Estimated by a model fitted to DFT

We ran surrogate HSE06 on a complex of substitutional Se on the As sublattice and a Cu interstitial in zinc-blende AlAs (remark: shallow levels aren't counted) and found that its +2/0 ionization level above the VBM is 1.41 eV.
When In on the B sublattice directly beside an extra Cu atom between lattice sites in hexagonal BN is calculated with surrogate HSE06 (remark: shallow levels aren't counted), the E(0/-1) − E_VBM is 4.01 eV.
When Au on C's site next to F on C's site in 4H-SiC is calculated with ML-estimated HSE06 (remark: shallow levels aren't counted), the thermodynamic charge transition level (-1/-2) from the valence band is 2.66 eV.
We ran surrogate HSE06 on substitutional As on the In sublattice next to an extra, interstitial Cu atom in bixbyite In2O3 (remark: shallow levels aren't counted) and found that its transition level above valence band (+3/+1) is 1.72 eV.
When Ge on Zn's site next to O on Te's site in ZnTe (F-43m) is calculated with ML-estimated HSE06 (remark: shallow levels aren't counted), the transition level above valence band (+2/0) is 0.67 eV.
When a nearest-neighbor pair of an extra, interstitial K atom and Ga replacing a W atom in 2H-WS2 is calculated with ML-HSE06 (remark: shallow levels aren't counted), the thermodynamic charge transition level (-1/-2) from the valence band is 0.63 eV.
We ran ML-estimated HSE06 on yttrium substituting for gallium next to zinc substituting for gallium in beta-Ga2O3 (C2/m) (remark: shallow levels aren't counted) and found that its thermodynamic 0/-1 level above the valence band is 1 eV.
We ran ML-HSE06 on substitutional Sc on the Mg site in the first coordination shell of In substituting for Mg in MgO (Fm-3m) (remark: shallow levels aren't counted) and found that its transition level above valence band (+1/0) is 5.96 eV.
When the Te_O-V_Al pair in θ-Al2O3 is calculated with ML-HSE06 (remark: shallow levels aren't counted), the thermodynamic +3/+1 level above the valence band is 1.46 eV.
We ran ML-predicted HSE06 on C at a site normally held by Al with a vacant N site as its nearest neighbour in wurtzite AlN (remark: shallow levels aren't counted) and found that its transition level above valence band (+1/0) is 3.19 eV.
When the Bi_Si-Mg_Ge pair in zinc-blende SiGe (an ordered alloy) is calculated with surrogate HSE06 (remark: shallow levels aren't counted), the transition level for +1/-1 relative to the VBM is 0.08 eV.
When Ca on Be's site next to Ga on Be's site in wurtzite BeO (P63mc) is calculated with estimated HSE06 (remark: shallow levels aren't counted), the transition level above valence band (+2/+1) is 0.08 eV.
We ran estimated HSE06 on Zn at a site normally held by Si paired with Mg substituting for Si at nearest-neighbour distance in β-Si3N4 (remark: shallow levels aren't counted) and found that its transition level above valence band (+1/0) is 0.07 eV.
We ran ML-estimated HSE06 on a single F interstitial and interstitial Be side by side in diamond cubic Si (remark: shallow levels aren't counted) and found that its location of ε(+1/-1) above the valence band edge is 1.04 eV.
We ran estimated HSE06 on the Cr interstitial directly beside the O vacancy in bixbyite Sc2O3 (remark: shallow levels aren't counted) and found that its thermodynamic charge transition level (+3/+2) from the valence band is 2.82 eV.
We ran ML-predicted HSE06 on a nearest-neighbor pair of a La atom occupying a Hf site and a Be atom occupying a Hf site in HfZrO4 (Pc) (an ordered alloy) (remark: shallow levels aren't counted) and found that its transition level above valence band (+1/0) is 0.76 eV.
When the N interstitial directly beside an interstitial N atom in monoclinic HfO2 is calculated with surrogate HSE06 (remark: shallow levels aren't counted), the transition level for -2/-4 relative to the VBM is 4.1 eV.
We ran ML-HSE06 on Be on the Zn site paired with N in place of one S atom in sphalerite (ZnS) (remark: shallow levels aren't counted) and found that its transition level above valence band (0/-1) is 0.82 eV.
We ran ML-HSE06 on a nearest-neighbor pair of P at a Te site and Ca on the Cd site in zinc-blende CdTe (F-43m) (remark: shallow levels aren't counted) and found that its thermodynamic +1/-1 level above the valence band is 0.21 eV.
When a nearest-neighbor pair of N substituting for Ga and Al on the Ga site in wurtzite GaN is calculated with ML-HSE06 (remark: shallow levels aren't counted), the ε(0/-1) referenced to the valence band edge is 2.66 eV.
When an interstitial O atom directly beside one Sc atom in place of a host W atom in bulk 2H-WSe2 is calculated with surrogate HSE06 (remark: shallow levels aren't counted), the thermodynamic charge transition level (0/-1) from the valence band is 0.41 eV.
When the Si vacancy next to interstitial K in low quartz (SiO2) is calculated with estimated HSE06 (remark: shallow levels aren't counted), the -1/-2 thermodynamic level (from VBM) is 4.85 eV.
When the Sn_Ga-Co_i complex in zinc-blende GaAs (F-43m) is calculated with surrogate HSE06 (remark: shallow levels aren't counted), the thermodynamic +2/0 level above the valence band is 1.22 eV.
We ran estimated HSE06 on N on O's site next to interstitial Co in Si2N2O (Cmc21) (remark: shallow levels aren't counted) and found that its transition level above valence band (+2/+1) is 0.42 eV.